Predictions of a model fitted to DFT for known or invented materials:

We ran ML-HSE06 on the tetragonal TlIF (112) surface [No. 139] (from the bulk band edges) and found that its ionization potential (IP) is 6.23 eV.
When the (001) surface of LuInO3 [Pnma] (from the bulk band edges) is calculated with ML-HSE06, the ionization potential (IP) is 6.40 eV.
We ran ML-HSE06 on the orthorhombic Al3AsS3 (120) surface [No. 31] (from the bulk band edges) and found that its ionization potential (IP) is 6.61 eV.
We ran ML-r2SCAN on the tetragonal Bi6SeO12 (100) surface [No. 85] (from the bulk band edges) and found that its ionization potential (IP) is 5.37 eV.
When the trigonal RbLiGeF6 (2-1-12) surface [No. 149] (from the bulk band edges) is calculated with ML-r2SCAN, the ionization potential (IP) is 9.42 eV.
We ran ML-HSE06 on the (100) surface of NiSnF6 [P42/mnm] (from the bulk band edges) and found that its ionization potential (IP) is 10.88 eV.
We ran ML-r2SCAN+rVV10 on the (0001) surface of Be4P2Te [P3m1] (from the bulk band edges) and found that its ionization potential (IP) is 4.56 eV.
We ran ML-r2SCAN+U on the (100) surface of SmAl2O4 [Pbcm] (from the bulk band edges) (remark: 4f levels left out) and found that its ionization potential (IP) is 3.69 eV.
When the tetragonal SrB2C2 (101) surface [No. 140] (from the bulk band edges) is calculated with ML-r2SCAN, the ionization potential (IP) is 3.90 eV.
We ran ML-r2SCAN+U on the (001) surface of AgCrF4 [P21/c] (from the bulk band edges) and found that its ionization potential (IP) is 6.12 eV.
When the orthorhombic CdCuS2O8 (310) surface [No. 36] (from the bulk band edges) is calculated with ML-r2SCAN, the ionization potential (IP) is 7.74 eV.
We ran ML-HSE06 on the (210) facet of cubic rubidium mercury fluoride (RbHgF3) [No. 221] (from the bulk band edges) and found that its ionization potential (IP) is 6.47 eV.
When the (10-2) surface of Ba2CrPaS6 [P21/c] (from the bulk band edges) is calculated with ML-r2SCAN, the ionization potential (IP) is 5.44 eV.
We ran ML-r2SCAN on the rhombohedral Ba2La9Al7Te21O5 (10-14) surface [No. 167] (from the bulk band edges) and found that its ionization potential (IP) is 5.18 eV.
When the (11-1) facet of monoclinic lanthanum niobium vanadium oxide (La4Nb3VO16) [No. 15] (from the bulk band edges) is calculated with ML-HSE06, the ionization potential (IP) is 7.04 eV.
When the (01-1) facet of triclinic nickel gallium oxide (NiGaO3) [No. 2] (from the bulk band edges) is calculated with ML-r2SCAN, the ionization potential (IP) is 6.64 eV.